ML estimates for materials that may not exist

Q: What does ML-r2SCAN give for AgMn2SbS4 (space group I-42m)?
A: The estimated derivative of the smallest direct gap with respect to ln V is 2.06 eV.

Task: estimate the ML-r2SCAN+rVV10 result for ReBSICl6F3 (space group P21/c).
Answer: estimated derivative of the smallest direct gap with respect to ln V 0.35 eV

Task: estimate the ML-r2SCAN+U+rVV10 result for Se22H34CoN2O20Zn (space group P-1).
Answer: estimated derivative of the smallest direct gap with respect to ln V 1.03 eV

Q: What does ML-r2SCAN+rVV10 give for S16H4F10N4 (space group P-1)?
A: The estimated derivative of the smallest direct gap with respect to ln V is 0.73 eV.

Task: estimate the ML-r2SCAN+U result for CeNiO3 (space group Pnma).
Answer: estimated derivative of the smallest direct gap with respect to ln V 2.14 eV

Task: estimate the ML-r2SCAN result for Tb3Eu2Ir5O15 (space group Pnma) (remark: 4f levels left out).
Answer: estimated derivative of the smallest direct gap with respect to ln V -1.71 eV

Task: estimate the ML-r2SCAN result for MgTbCuSe3 (space group Pnma) (remark: 4f levels left out).
Answer: estimated derivative of the smallest direct gap with respect to ln V 0.50 eV

Q: What does ML-r2SCAN give for potassium aluminate (space group I-42d)?
A: The estimated derivative of the smallest direct gap with respect to ln V is -6.64 eV.

Task: estimate the ML-r2SCAN+U result for manganese dihydrogen diphosphate (space group C2/c).
Answer: estimated derivative of the smallest direct gap with respect to ln V 1.05 eV

Q: What does ML-r2SCAN+rVV10 give for S16H16CuN2O5 (space group P-1)?
A: The estimated derivative of the smallest direct gap with respect to ln V is 0.47 eV.

Task: estimate the ML-r2SCAN+rVV10 result for (O2)PbF5 (space group P-1).
Answer: estimated derivative of the smallest direct gap with respect to ln V -0.06 eV

Q: What does ML-r2SCAN+U give for Mg4NiO4(OH)2 (space group P-3)?
A: The estimated derivative of the smallest direct gap with respect to ln V is -3.10 eV.

Task: estimate the ML-r2SCAN+rVV10 result for GdICl2 (space group C2/m).
Answer: estimated derivative of the smallest direct gap with respect to ln V -0.18 eV

Q: What does ML-r2SCAN+U give for V7WO16 (space group P21)?
A: The estimated derivative of the smallest direct gap with respect to ln V is 2.15 eV.

Task: estimate the ML-r2SCAN result for RbCu2H3S2O10 (space group R3m).
Answer: estimated derivative of the smallest direct gap with respect to ln V 0.47 eV

Q: What does ML-r2SCAN give for Sr3ZnHf4O12 (space group Pm)?
A: The estimated derivative of the smallest direct gap with respect to ln V is -3.65 eV.

Task: estimate the ML-r2SCAN+U result for SrV6CdO16 (space group C2/m).
Answer: estimated derivative of the smallest direct gap with respect to ln V 0.73 eV

Q: What does ML-r2SCAN+U give for Co2Ni4Pt9O24 (space group R-3m)?
A: The estimated derivative of the smallest direct gap with respect to ln V is -0.72 eV.

Q: What does ML-r2SCAN+U give for LaY2Mn3In3O15 (space group R3c)?
A: The estimated derivative of the smallest direct gap with respect to ln V is -5.34 eV.

Q: What does ML-r2SCAN+U give for NiCrO2 (space group P2_1/m)?
A: The estimated derivative of the smallest direct gap with respect to ln V is -0.08 eV.

Task: estimate the ML-r2SCAN result for MgP2N4 (space group Cc).
Answer: estimated derivative of the smallest direct gap with respect to ln V -3.60 eV

Task: estimate the ML-r2SCAN result for Ba8In6O17 (space group C2/m).
Answer: estimated derivative of the smallest direct gap with respect to ln V -2.24 eV

Q: What does ML-r2SCAN+rVV10 give for SbHgSe2I (space group C2/m)?
A: The estimated derivative of the smallest direct gap with respect to ln V is -0.22 eV.

Q: What does ML-r2SCAN give for Ca2PN3 (space group Cmcm)?
A: The estimated derivative of the smallest direct gap with respect to ln V is -0.91 eV.